Compound, Space group, System, Theory, Remark, Result
C7H5CuN6S, P21/c, -, ML-r²SCAN+rVV10, -, electron band mass 6 m_e
amorphous In11Ge69Si16As4 (at.%), -, -, ML-r²SCAN+rVV10, a learned potential made the glass, mass density 5.3 g cm⁻³
P63mc CdBr2(0001) [4H polytype] on R-3m RbLuSe2(0001), -, -, ML-r²SCAN+rVV10 with HSE06 band edges, -, valence band offset (CdBr2 relative to RbLuSe2) -3.9 eV
film of magnesium iodide (0001) (P-3m1) on BaAgSb (10-10) (P63/mmc), -, -, ML-r²SCAN+rVV10, this method failed a lab check, work of interfacial separation 0.2 J/m²
amorphous Si0.74Al0.15Ti0.11O1.47N0.3, -, -, ML-r2SCAN, a learned potential made the glass, formation energy E_f -2.6 eV/atom
PaYGe2O8, I-4m2, -, ML-r2SCAN, -, high-frequency dielectric constant 4.1
palladium monogermanide/gallium nitride (0001), -, -, ML-r2SCAN, -, interfacial energy 1.5 J/m²
amorphous (MgO)0.659(Y2O3)0.156(HfO2)0.185, -, -, ML-r²SCAN with HSE06's shift, a learned potential made the glass; this method failed a lab check, estimated band gap energy by the Tauc method 5.2 eV
Mn2SrN2, Cmmm, -, ML-r2SCAN, -, enthalpy of formation -0.7 eV/atom
Pnma BaH2(100) on I-42d CdSiAs2(101), -, -, ML-r²SCAN+rVV10 with HSE06 band edges, -, valence band offset (BaH2 relative to CdSiAs2) -1.3 eV
Sn2InV10Gd, I-42m, -, ML-r2SCAN, -, shear elastic modulus 49 GPa
Ga9Au2Sm, I41/amd, (1 1 0) surface plane, ML-r2SCAN, -, adsorption energy E_ads of H at the r2SCAN level -0.1 eV
film of lithium cobalt oxide (0001) (R-3m) on BaPdS2 (010) (Cmcm), -, -, ML-r²SCAN+rVV10, this method failed a lab check, work of interfacial separation 1.0 J/m²
NiCaO2, I41/amd, (0 0 1) surface plane, an ML model of the study of adsorption in HSE06 (starting from r²SCAN's structures), -, energy of adsorption of CO from the Heyd–Scuseria–Ernzerhof (HSE06) functional -0.5 eV
VBi3O7, P-1, "neutral Va_Bi center, Bi-rich", ML-r2SCAN, -, formation energy E_f 5.5 eV
FeMo17Si36, P4/mmm, -, ML-r2SCAN, -, shear elastic modulus 185 GPa
amorphous (La2O3)0.5(Al2O3)0.33(Ta2O5)0.17, -, -, an ML model of a learned potential, -, mass density 5.8 g cm⁻³
"a-HfO2 covered by crystalline Cd3W, with 2 O/nm² at the interface", -, -, ML-r2SCAN, a learned potential made the glass, work per unit area to separate the interface without relaxation 2.0 J/m²
GaRhNb6, Pm-3, -, ML-r2SCAN, -, ωp 3.4 eV
Pt4Au5P, P-3m1, (01-13) surface, ML-r2SCAN, -, work function 5.3 eV
SnGeO4, Cmmm, (0 1 0) surface plane, ML-r2SCAN, -, valence band maximum below the vacuum level 7.7 eV
Hg8Sn6NiSc, Pmma, -, ML-r2SCAN, without LO-TO splitting, highest Γ-point phonon frequency 201 cm^-1
Zn4FeMn, P4/mmm, -, ML-r2SCAN, -, bulk modulus K 102 GPa
Eu2Ru2O7, Fd-3m, "O migration by the vacancy mechanism, charge: -2, path: the easiest", ML-r²SCAN on a learned potential's paths, -, E_mig 0.9 eV